crystal  symmetry  case  theory  remark  result
BiMo6Si8 (bismuth molybdenum silicide)  R-3, #148  (10-11) surface  ML-DFT (r2SCAN)  -  r2SCAN-calculated hydrogen adsorption energy ΔE_H -0.35 eV
β-Al1.25Ga0.75O3–β-Al1.5In0.25Ga0.25O3 heterointerface, strained to β-Ga2O3 (001)  -  -  an ML model of a dielectric-dependent hybrid + SOC  this method failed a lab check  valence band discontinuity ΔEv (positive if higher in the first layer) 0.09 eV
Sc-Pd-Ga compound Sc2PdGa2  P4/mbm, #127  -  ML-DFT (r2SCAN)  -  enthalpy of formation -0.79 eV/atom
rhombohedral Sr2NBr (0001)/orthorhombic SiS2 (010) heterojunction  -  -  ML-r2SCAN+rVV10 with HSE06 band edges  -  valence band discontinuity ΔEv (positive if higher in the film) 1.30 eV